Formula, Space group, Method, Result
TlRhGeS4, "R3m, no. 160", ML-HSE06, optical dielectric constant 8.6
W2MoS4Se2, "P3m1, no. 156", ML-r2SCAN+rVV10, CBM effective mass 0.51 m_e
CuZnBeCe4TlN8, "Pmn2_1, no. 31", ML-HSE06, enthalpy of formation -0.82 eV per atom
PdBi2/ML PdSe2 junction, -, ML-r2SCAN+rVV10, unrelaxed W_sep 0.44 J/m2